# Surrogate-model predictions (not simulated directly)

compound & symmetry & case & method & result \\
\hline
ordered In$_{0.625}$Ga$_{0.375}$N & P-4, #81 & at 300 K & ML-r2SCAN & isotopically pure lattice thermal conductivity 56 W/(m K) \\
CaCd$_{2}$Sb$_{2}$ & Pnma, #62 & temperature: 300 & ML-r2SCAN & mean lattice thermal conductivity with one isotope of each element at 300 K by the Boltzmann equation in r2SCAN 0.52 W/(m K) \\
PbSn$_{3}$S$_{6}$ & P2$_{1}$/m, #11 & at 300 K & ML-r²SCAN+rVV10 & isotopically pure lattice thermal conductivity 0.96 W/(m K) \\
SrPb2Sn3Te6 & C2/m & - & ML-r²SCAN+rVV10 & mean lattice thermal conductivity with one isotope of each element at 300 K by the Boltzmann equation in r2SCAN 0.78 W/(m K) \\
In4Te7Se3 & Pm & at 300 K & ML-r²SCAN+rVV10 & isotopically pure lattice thermal conductivity 1.32 W/(m K) \\
CaMg$_{2}$SbN & P4/mmm, #123 & at 300 K & ML-r2SCAN & isotopically pure lattice thermal conductivity 5.9 W/(m K) \\
InScSiO$_{5}$ & C2/c, #15 & temperature: 300 & ML-r2SCAN & mean lattice thermal conductivity with one isotope of each element at 300 K by the Boltzmann equation in r2SCAN 6.5 W/(m K) \\
Y2TmInS6 & R3 & at 300 K & ML-r2SCAN & isotopically pure lattice thermal conductivity 2.75 W/(m K) \\
ZnIn$_{2}$SiN$_{4}$ & Pna2$_{1}$, #33 & temperature: 300 & ML-r2SCAN & mean lattice thermal conductivity with one isotope of each element at 300 K by the Boltzmann equation in r2SCAN 29.4 W/(m K) \\
MnC4O4 & I4/mcm & at 300 K & ML-r2SCAN & isotopically pure lattice thermal conductivity 2.80 W/(m K) \\
ScCoIrO6 & P-31c & at 300 K & ML-r²SCAN+U & isotopically pure lattice thermal conductivity 9.3 W/(m K) \\
TmMoO4F & P21/c & at 300 K & ML-r2SCAN & isotopically pure lattice thermal conductivity 2.67 W/(m K) \\